orthorhombic C10P8N6Se2Zn (Cmce); ML-r2SCAN+rVV10; estimated bandgap: 2.06 eV
Mg2Ge3 (C2/m), Si on Ge's site; ML-HSE06 (remark: further charges may be stable); (0/1-) acceptor level above the valence band: 0.92 eV
orthorhombic Rb3SeS2 (Pbam); ML-r2SCAN; ε∞ (r2SCAN): 3.38
Ti3Se2 (R32); ML-r2SCAN; estimated bandgap: 0.00 eV
PdSi/N-terminated diamond(001) interface; ML-r2SCAN; γ_int: 3.09 J m-2
tetragonal Sc2MoO6 (P4_2/mnm); ML-r2SCAN (remark: without LO-TO splitting); highest optical phonon frequency at Γ: 830 1/cm
amorphous Te0.61Ge0.31Se0.08; ML-r2SCAN+rVV10 (remark: a learned potential made the glass); Young's modulus of elasticity: 20.9 GPa
ZrNi2Si2 on AlGaSb2(110); ML-r2SCAN; γ_int: 1.10 J m-2
monoclinic La3MnPd2Sn3 (C2); ML-r2SCAN; shear modulus μ: 33.9 GPa
trigonal Sc2Al4O9(01-12) (P-3c1); ML-RPBE; adsorption energy of atomic hydrogen at the GGA-RPBE level: 0.92 eV
BaCo2Si2O7 (C2/c), at 300 K; ML-r2SCAN+U; κL (isotopically pure): 2.27 W/m·K
tetragonal YPd5Zn4 (P4/mmm); ML-r2SCAN; estimated bandgap: 0.00 eV
monoclinic Ag2NiGeS2Se2 (C2), oxygen-for-selenium substitution (O_{Se}), in the growth that favours it most; ML-r2SCAN+rVV10 with HSE06 band edges (remark: further charges may be stable); E_form (EF at midgap): 0.92 eV
LaScSe3 (Pnma); ML-r2SCAN+rVV10; bulk modulus K: 71 GPa
PbZr0.5Ti0.5O3/Ba0.5Sr0.5Hf0.5Ge0.5O3, coherently strained to (001)-oriented KTaO3; an ML model of a dielectric-dependent hybrid with spin–orbit coupling (remark: this method failed a lab check); band offset CBM(Ba0.5Sr0.5Hf0.5Ge0.5O3) − CBM(PbZr0.5Ti0.5O3): 2.29 eV
rhombohedral CdInAsTe (R3m), vacant arsenic site (Va_{As}); ML-DD-RSH-CAM (remark: further charges may be stable); (0/1-) acceptor level above the valence band: 0.74 eV
cubic ErCu4Cd (F-43m); ML-r2SCAN (remark: 4f levels left out); estimated bandgap: 0.00 eV
orthorhombic Zn5Ga (Cmmm); ML-HSE06; estimated bandgap: 0.00 eV
rhombohedral Zn8CdHg3Te9S3 (R3), vacant zinc site (Va_{Zn}), in the growth that favours it most; ML-r2SCAN+rVV10 with HSE06 band edges (remark: further charges may be stable); E_form (EF at midgap): 0.75 eV
tetragonal Y2MgCu2Ir3 (I4/mmm); ML-r2SCAN; estimated bandgap: 0.00 eV
monoclinic Hf2NbSn2(11-1) (C2/c); ML-r2SCAN; r2SCAN Ead(NH3): -1.41 eV
orthorhombic La3YHfSc2O10(010) (Pmc2_1); ML-r2SCAN; IP: 2.92 eV
amorphous Ta0.74Sn0.21P0.05O2.4; ML-r2SCAN (remark: a learned potential made the glass); total dielectric constant (electronic + ionic): 16.3
monoclinic Cs9Rb3AlGa3P8 (P2_1/c); ML-DD-RSH-CAM with spin-orbit coupling; estimated bandgap: 2.30 eV
orthorhombic Rh3Zn2Al (Cmmm); ML-r2SCAN; E_f: -0.72 eV per atom
interface between MoAu and amorphous SiO2; ML-r2SCAN (remark: a learned potential made the glass); W_sep (unrelaxed): 0.21 J m-2
amorphous Ga0.6Ba0.4O1.3 on GaN; ML-r2SCAN with hybrid band edges (remark: a learned potential made the glass; this method failed a lab check); conduction band offset (Ga0.6Ba0.4O1.3 relative to GaN): 1.08 eV
Ir3Ge2 (R-3m); ML-r2SCAN; shear modulus μ: 91 GPa
W2C(101) (ζ-Fe2N type) with an Al(001) overlayer; ML-r2SCAN+rVV10 (remark: this method failed a lab check); W_sep: 3.48 J m-2
LiGa (P4/mmm), (211) surface; ML-r2SCAN; work function φ: 3.54 eV
triclinic GaSr3Cu (P-1), neutral vacant strontium site (Va_{Sr}), Sr-rich; ML-r2SCAN; formation energy: 1.26 eV
La0.5Y0.5ScO3/BiAl0.25Sc0.75O3, coherently strained to (001)-oriented CaZrO3; an ML model of a dielectric-dependent hybrid with spin–orbit coupling (remark: this method failed a lab check); band offset VBM(La0.5Y0.5ScO3) − VBM(BiAl0.25Sc0.75O3): -0.93 eV